Surrogate-model predictions

1. tetragonal YSi2 (001)/MoSi2 (110) junction: ML-estimated r2SCAN+rVV10 work per unit area to separate the interface into two free surfaces 2.48 J/m²
2. bcc W (110)/Bi2Al4O9 (010) junction: ML-estimated r2SCAN+rVV10 (remark: this method failed a lab check: work of separation) work per unit area to separate the interface into two free surfaces 1.85 J/m²
3. In (101)/Y2Si2O7 (110) junction: ML-estimated r2SCAN+rVV10 (remark: this method failed a lab check: work of separation) work per unit area to separate the interface into two free surfaces 0.52 J/m²
4. Pm-3m ScPt(111) on R-3m Sr2NI(0001): ML-estimated r2SCAN+rVV10 (remark: this method failed a lab check: work of separation) work per unit area to separate the interface into two free surfaces 0.54 J/m²
5. Ba (110) bonded to RhSi (001): ML-estimated r2SCAN+rVV10 (remark: this method has passed no lab check, and failed one on pairs that react) reversible work per unit area to separate the interface into two free surfaces 2.18 J/m²
6. P-6m2 TaN(11-20) on Cmcm CaTi2O4(001): ML-estimated r2SCAN+rVV10 work per unit area to separate the interface into two free surfaces 2.62 J/m²
7. Fm-3m DyH2(111) on Immm V3B4(001): ML-estimated r2SCAN+rVV10 work per unit area to separate the interface into two free surfaces 2.73 J/m²
8. Pt2Ge3 (100)/W2C (101) junction: ML-estimated r2SCAN+rVV10 work per unit area to separate the interface into two free surfaces 4.1 J/m²